Machine-learning estimates for real and hypothetical materials (not first-principles results)

With ML-r2SCAN, we obtain for the NbC/GaSb(001) interface an areal energy density of the interface of 1.14 J/m².

Calculations on the ZrN/CdSe(0001) interface with ML-r2SCAN yield an areal energy density of the interface of 0.64 J/m².

Calculations on Ru2B3 on β-Ga2O3(001) with ML-r2SCAN yield an areal energy density of the interface of 1.27 J/m².

Calculations on Ti3Au on F-terminated diamond(111) with ML-r2SCAN yield an areal energy density of the interface of -3.80 J/m².

With ML-r2SCAN, we obtain for ZrRu2 on Si(001), with segregated Li an areal energy density of the interface of -0.29 J/m².

With ML-r2SCAN, we obtain for the α-FeSi2/α-Ga2O3(0001) interface an areal energy density of the interface of -1.47 J/m².

Calculations on the NbO/BP(001) interface with ML-r2SCAN yield an areal energy density of the interface of -0.45 J/m².

With ML-r2SCAN, we obtain for the Zr3Cu4Si2/6H-SiC(0001) interface an areal energy density of the interface of 1.08 J/m².

Calculations on the α-FeSi2/AlAs(001) interface with ML-r2SCAN yield an areal energy density of the interface of 1.88 J/m².

Calculations on the Sn/AlGaN2(10-10) interface with ML-r2SCAN yield an areal energy density of the interface of 1.54 J/m².

Calculations on the TiPt8/InGaP2(110) interface with ML-r2SCAN yield an areal energy density of the interface of -0.08 J/m².

With ML-r2SCAN, we obtain for Tb on 4H-SiC(0001) an areal energy density of the interface of 0.70 J/m².

Calculations on TiPt8 on CdSe(10-10) with ML-r2SCAN yield an areal energy density of the interface of 0.88 J/m².

With ML-r2SCAN, we obtain for HfPt3 on H-terminated diamond(111) an areal energy density of the interface of 0.93 J/m².

With ML-r2SCAN, we obtain for Y2In on β-Ga2O3(100) an areal energy density of the interface of -5.82 J/m².

Calculations on Cd on ZnS(110) with ML-r2SCAN yield an areal energy density of the interface of 0.34 J/m².

With ML-r2SCAN, we obtain for the TaAl3/Si(001) interface, with segregated W an areal energy density of the interface of 1.17 J/m².

With ML-r2SCAN, we obtain for La2Sb on O-terminated diamond(001) an areal energy density of the interface of -5.49 J/m².

Calculations on the Ca2In/BAs(001) interface with ML-r2SCAN yield an areal energy density of the interface of -0.76 J/m².

With ML-r2SCAN, we obtain for CuZn on diamond(001) an areal energy density of the interface of 4.22 J/m².

With ML-r2SCAN, we obtain for the W5Si3/6H-SiC(000-1) interface an areal energy density of the interface of 2.25 J/m².

Calculations on the Ta2Se/InAlAs2(110) interface with ML-r2SCAN yield an areal energy density of the interface of 0.31 J/m².

Calculations on VIr on AlSb(001) with ML-r2SCAN yield an areal energy density of the interface of 0.79 J/m².

Calculations on TiP on ZnO(000-1) with ML-r2SCAN yield an areal energy density of the interface of -1.64 J/m².

Calculations on the YB12/InGaAs2(001) interface with ML-r2SCAN yield an areal energy density of the interface of 1.56 J/m².

Calculations on Nb5Si3 on SiGe(001) with ML-r2SCAN yield an areal energy density of the interface of 1.46 J/m².

With ML-r2SCAN, we obtain for NiGe on InAlAs2(110) an areal energy density of the interface of 1.04 J/m².

With ML-r2SCAN, we obtain for the Ta2AlC/BeTe(110) interface an areal energy density of the interface of 0.97 J/m².

Calculations on the V3B2/Si(001) interface, with segregated Mg with ML-r2SCAN yield an areal energy density of the interface of 1.36 J/m².

With ML-r2SCAN, we obtain for LaGe on AlGaN2(0001) an areal energy density of the interface of 0.99 J/m².

Calculations on PdZn on InAs(001) with ML-r2SCAN yield an areal energy density of the interface of 0.90 J/m².

Calculations on the ZrB2/InAlAs2(001) interface with ML-r2SCAN yield an areal energy density of the interface of 1.62 J/m².